Surrogate-model predictions for real and hypothetical materials (not first-principles results):

* amorphous As₅₂S₄₀Se₈: ML-HSE06 (remark: a learned potential made the glass) predicted bandgap energy with band tails omitted 2.33 eV
* amorphous Si₂₀S₅₄Se₂₆: ML-r2SCAN+D3 (remark: a learned potential made the glass) predicted bandgap energy with band tails omitted 2.37 eV
* amorphous Sr57S31Sc12 oxide: ML-r2SCAN (remark: a learned potential made the glass) predicted electronic gap counting tail states 3.92 eV
* amorphous 70.5Al₂O₃-21.4SiO₂-8Sc₂O₃ (mol%): ML-HSE06 (remark: a learned potential made the glass) predicted electronic gap counting tail states 5.43 eV
* amorphous 76SiO₂-24SrO (mol%): ML-HSE06 (remark: a learned potential made the glass) predicted electronic gap counting tail states 5.40 eV
* amorphous Mg47Si38Y15 oxide: ML-HSE06 (remark: a learned potential made the glass) predicted electronic gap counting tail states 5.41 eV
* amorphous Al98Ti2 oxynitride with 16% N: ML-r2SCAN (remark: a learned potential made the glass) predicted electronic gap counting tail states 3.00 eV
* amorphous Y63Sb37 oxynitride with 12% N: ML-r2SCAN (remark: a learned potential made the glass) predicted electronic gap counting tail states 2.86 eV
* amorphous Sb78Al22 oxynitride with 32% N: ML-HSE06 (remark: a learned potential made the glass) predicted electronic gap counting tail states 2.69 eV
* amorphous 91.3SiO₂-8.7Sc₂O₃ (mol%): ML-r2SCAN (remark: a learned potential made the glass) predicted electronic gap counting tail states 4.58 eV
* amorphous Si₃₀Se₆₂Te₈: ML-HSE06 (remark: a learned potential made the glass) predicted bandgap energy with band tails omitted 2.71 eV
* amorphous 21.2Al₂O₃-29.1MgO-25.5SiO₂-24.2SrO (mol%): ML-HSE06 (remark: a learned potential made the glass) predicted electronic gap counting tail states 5.11 eV
* amorphous Si₀.₆₃Al₀.₃₇O₁.₆₅₆N₀.₁₀₆: ML-r2SCAN (remark: a learned potential made the glass) predicted electronic gap counting tail states 4.15 eV
* amorphous 87.4SiO₂-7.4MgO-3.7Ta₂O₅-1.6La₂O₃ (mol%): ML-HSE06 (remark: a learned potential made the glass) predicted electronic gap counting tail states 5.40 eV
* amorphous Ga42Sb21Te37: ML-HSE06 (remark: a learned potential made the glass) predicted bandgap energy with band tails omitted 1.58 eV
* amorphous Ge₁₃Sb₈As₆₉Se₁₀: ML-r2SCAN+D3 (remark: a learned potential made the glass) predicted bandgap energy with band tails omitted 1.27 eV